Properties predicted by machine learning for materials that may not exist

We ran ML-HSE06 hybrid DFT on monoclinic Sn$_2$FeCrOF$_{11}$ [Cm] and found that its estimated E$_{gap}$ is 3.20 eV.
When monoclinic Cr$_2$MnLi$_3$S$_6$ [C2/m] is calculated with ML-HSE06 hybrid DFT, the estimated E$_{gap}$ is 0.10 eV.
We ran ML-HSE06 hybrid DFT on monoclinic ZnLa$_6$Se$_5$ [C2/m] and found that its estimated E$_{gap}$ is 0.00 eV.
When orthorhombic Ag$_4$Zr$_2$Er$_2$S$_9$ [Cmc2$_1$] is calculated with ML-GW (G0W0@r2SCAN) (remark: 4f levels left out), the estimated E$_{gap}$ is 1.96 eV.
We ran ML-HSE06 hybrid DFT on orthorhombic ZrLu$_2$O$_5$ [Pnma] and found that its estimated E$_{gap}$ is 4.92 eV.
We ran ML-HSE06 hybrid DFT on triclinic MoFrF$_6$ [P1] and found that its estimated E$_{gap}$ is 2.27 eV.
We ran ML-HSE06 hybrid DFT on orthorhombic Ag$_2$MnBaTe$_3$Se$_6$ [P2$_1$2$_1$2$_1$] and found that its estimated E$_{gap}$ is 1.35 eV.
We ran ML-GW (G0W0@r2SCAN) on tetragonal SnHg$_4$Mg$_{11}$Se$_{16}$ [I$\bar{4}$2m] and found that its estimated E$_{gap}$ is 1.25 eV.
When triclinic C$_{16}$H$_{11}$N$_5$P$_2$ [P$\bar{1}$] is calculated with ML-HSE06 hybrid DFT, the estimated E$_{gap}$ is 3.61 eV.
We ran ML-HSE06 hybrid DFT on monoclinic Mn$_2$SrOTe$_2$ [P2$_1$] and found that its estimated E$_{gap}$ is 2.54 eV.
When C14H11N3Pt [C2] is calculated with ML-HSE06 hybrid DFT, the estimated E$_{gap}$ is 3.06 eV.
When cubic V$_2$FeF$_9$ [I23] is calculated with ML-HSE06 hybrid DFT, the estimated E$_{gap}$ is 1.82 eV.
We ran ML-HSE06 hybrid DFT on MoAg2O4 [I41/a] and found that its estimated E$_{gap}$ is 3.05 eV.
We ran ML-HSE06 hybrid DFT on orthorhombic NbAgRb$_2$S$_4$ [Fddd] and found that its estimated E$_{gap}$ is 3.14 eV.
We ran ML-HSE06 hybrid DFT on tetragonal Sc$_3$Y$_8$Ba$_6$O$_{21}$F$_7$ [I4mm] and found that its estimated E$_{gap}$ is 3.45 eV.
We ran ML-HSE06 hybrid DFT on triclinic CoH$_{25}$C$_{36}$NO$_{10}$ [P$\bar{1}$] and found that its estimated E$_{gap}$ is 2.76 eV.
When rhombohedral SnGa$_2$CaO$_6$ [R3] is calculated with ML-HSE06 hybrid DFT, the estimated E$_{gap}$ is 4.24 eV.
We ran ML-HSE06 hybrid DFT on monoclinic AgMg$_2$Ge$_2$S [P2$_1$] and found that its estimated E$_{gap}$ is 0.00 eV.
We ran ML-HSE06 hybrid DFT on rhombohedral WZrC$_2$ [R3m] and found that its estimated E$_{gap}$ is 0.00 eV.
We ran ML-HSE06 hybrid DFT on tetragonal CaCuSi$_2$F$_{12}$ [P$\bar{4}$2m] and found that its estimated E$_{gap}$ is 5.24 eV.
When BaYCrO4 [Pnma] is calculated with ML-HSE06 hybrid DFT, the estimated E$_{gap}$ is 3.95 eV.
When C8H30N4O24Y2 [P-1] is calculated with ML-HSE06 hybrid DFT, the estimated E$_{gap}$ is 5.36 eV.
When orthorhombic YZrAgS$_4$ [Imm2] is calculated with ML-HSE06 hybrid DFT, the estimated E$_{gap}$ is 1.49 eV.
When tetragonal Au$_4$Fe$_{16}$GaV$_3$ [P$\bar{4}$] is calculated with ML-HSE06 hybrid DFT, the estimated E$_{gap}$ is 0.00 eV.
We ran ML-HSE06 hybrid DFT on hexagonal Mg$_2$GeC$_2$ [P6$_3$cm] and found that its estimated E$_{gap}$ is 1.76 eV.
We ran ML-HSE06 hybrid DFT on tetragonal NbGaO$_4$ [I4$_1$/a] and found that its estimated E$_{gap}$ is 4.60 eV.
When orthorhombic PoOS [Cmce] is calculated with ML-G0W0 with spin-orbit coupling, the estimated E$_{gap}$ is 1.07 eV.
When monoclinic ScLi$_5$F$_8$ [C2] is calculated with ML-HSE06 hybrid DFT, the estimated E$_{gap}$ is 9.66 eV.
We ran ML-HSE06 hybrid DFT on tetragonal InCs$_2$Br$_5$ [I4mm] and found that its estimated E$_{gap}$ is 3.61 eV.
We ran ML-HSE06 hybrid DFT on rhombohedral Na$_3$SbTe$_3$S [R3m] and found that its estimated E$_{gap}$ is 1.27 eV.
When Cs2Ac2HfO6 [C2/m] is calculated with ML-HSE06 hybrid DFT, the estimated E$_{gap}$ is 4.44 eV.
We ran ML-HSE06 hybrid DFT on tetragonal InMg$_2$AgTe$_4$ [I$\bar{4}$] and found that its estimated E$_{gap}$ is 1.99 eV.